| Formula | Space group | Theory | Electron effective mass [m_0] |
|---|---|---|---|
| Cs5AgCl4 | I4/mmm | ML-r2SCAN+rVV10 | 0.55 |
| Be₉S₄Te₈Zn₃ | #29 | ML-r²SCAN | 0.51 |
| CsF₄ | #166 | ML-r²SCAN | 8.8 |
| Ag₂S₂SeZr | #12 | ML-r²SCAN | 1.15 |
| C9H12N2O3 | P-1 | ML-r2SCAN+rVV10 | 6.2 |
| Rb2OsN2Br4 | I4/mmm | ML-r2SCAN+rVV10 | 1.07 |
| C₅H₇N₃OS₂ | #2 | ML-r2SCAN+rVV10 | 4.3 |
| FeH₄₀Mn₂₄N₂O₄ | #2 | ML-r2SCAN+rVV10 | 3.8 |
| LiFeMoO4F | P21/m | ML-r2SCAN+U | 4.0 |
| Ag₂Ga₂S₆Zr | #12 | ML-r²SCAN | 0.70 |
| LiMgN₄ScW | #7 | ML-r²SCAN | 1.54 |
| O₆PdPtTe | #193 | ML-r²SCAN | 1.76 |
| Br₆CeSr | #15 | ML-r2SCAN+rVV10 | 48 |
| BrF₃Lu₂ | #12 | ML-r2SCAN+U+rVV10 | 1.15 |
| Ag₂SSe₂Si | #36 | ML-r²SCAN | 0.192 |
| ScZnGa2Ge4N9 | P21/c | ML-r²SCAN | 0.259 |
| F₈GaGe₂K | #2 | ML-r2SCAN+rVV10 | 1.16 |
| As₂CaSn | #15 | ML-r²SCAN | 0.31 |
| Co₂H₃O₉P₃Pb | #8 | ML-r2SCAN+U | 29 |
| C₁₅H₂₀N₂O | #9 | ML-r2SCAN+rVV10 | 6.1 |
| Cs2Bi2US6 | C2/m | ML-r2SCAN+rVV10 | 16.5 |
| C₈H₄N₂ | #31 | ML-r2SCAN+rVV10 | 3.0 |
| BaCaTe₂ | #141 | ML-r2SCAN+rVV10 | 0.40 |
| As₄Ba₆Cs₂K₂Sb₂Zn | #2 | ML-r2SCAN+rVV10 | 0.63 |